Task: estimate the ML-r2SCAN result for Pd5CuAl3 (P63/mcm).
Answer: Drude plasma frequency 5.50 eV